# Machine-learning estimates for real and hypothetical materials

Calculations on C3H10Cl5I2As (P-1) with ML-HSE06 yield a predicted band gap with SOC of 3.02 eV.
Calculations on hafnium tetrafluoride (C2/m, #12) with ML-HSE06 yield a predicted band gap with SOC of 8.43 eV.
With ML-HSE06, we obtain for H16C19 (P2/c, #13) a predicted band gap with SOC of 3.26 eV.
Calculations on TlScTe2 (I4/mcm, #140) with ML-HSE06+D3 yield a predicted band gap with SOC of 0.65 eV.
With ML-r²SCAN, we obtain for Rb7Pt5H2 (I422, #97) a predicted band gap with SOC of 0.02 eV.
With ML-r²SCAN, we obtain for AgSr2OsO6 (Fm-3m) a predicted band gap with SOC of 0.01 eV.
With ML-r²SCAN, we obtain for Ta3Co4Zn (R-3m, #166) a predicted band gap with SOC of 0.00 eV.
Calculations on La5Cl2Sb (I4/mcm) with ML-r²SCAN yield a predicted band gap with SOC of 0.00 eV.
With ML-HSE06, we obtain for Th3Cr3Si3Ge (P3m1, #156) a predicted band gap with SOC of 0.04 eV.
With ML-HSE06, we obtain for C6H20N3S8P (P21, #4) a predicted band gap with SOC of 3.59 eV.
Calculations on CoB2O3F(NO3) (R3) with ML-r2SCAN+U yield a predicted band gap with SOC of 2.58 eV.
With ML-r²SCAN, we obtain for Tc14SnSb (Cmmm, #65) a predicted band gap with SOC of 0.00 eV.